Estimates from a network trained on simulations for real and hypothetical materials.

Calculations on Sn-doped Ag at 900 K with ML-DFT (r2SCAN) yield a Gibbs energy of GB segregation of -0.13 eV.

Calculations on Be-doped Ni at 550 K with ML-DFT (r2SCAN) yield a Gibbs energy of GB segregation of -0.39 eV.

With ML-DFT (r2SCAN), we obtain for Rh-doped Cu at 800 K a Gibbs energy of GB segregation of -0.13 eV.

With ML-DFT (r2SCAN), we obtain for Mg in Co at 450 K a Gibbs energy of GB segregation of -0.55 eV.

Calculations on Cd-doped Au at 550 K with ML-DFT (r2SCAN) yield a Gibbs energy of GB segregation of -0.23 eV.

Calculations on Pt in Au at 600 K with ML-DFT (r2SCAN) yield a Gibbs energy of GB segregation of -0.06 eV.

Calculations on O in Ru at 600 K with ML-DFT (r2SCAN) yield a Gibbs energy of GB segregation of -1.46 eV.

With ML-DFT (r2SCAN), we obtain for Te-doped Mo at 750 K a Gibbs energy of GB segregation of -1.33 eV.

Calculations on V-doped Ni at 550 K with ML-DFT (r2SCAN) yield a Gibbs energy of GB segregation of -0.19 eV.

Calculations on Tc-doped Ni at 450 K with ML-DFT (r2SCAN) yield a Gibbs energy of GB segregation of -0.23 eV.

With ML-DFT (r2SCAN), we obtain for Na-doped Rh at 700 K a Gibbs energy of GB segregation of -0.73 eV.

Calculations on Al in Pt at 800 K with ML-DFT (r2SCAN) yield a Gibbs energy of GB segregation of 0.00 eV.

Calculations on Ba-doped Rh at 400 K with ML-DFT (r2SCAN) yield a Gibbs energy of GB segregation of -2.18 eV.

Calculations on N-doped Ti at 900 K with ML-DFT (r2SCAN) yield a Gibbs energy of GB segregation of -0.04 eV.

With ML-DFT (r2SCAN), we obtain for Cd-doped Cu at 650 K a Gibbs energy of GB segregation of -0.50 eV.

With ML-DFT (r2SCAN), we obtain for In-doped Rh at 650 K a Gibbs energy of GB segregation of -0.53 eV.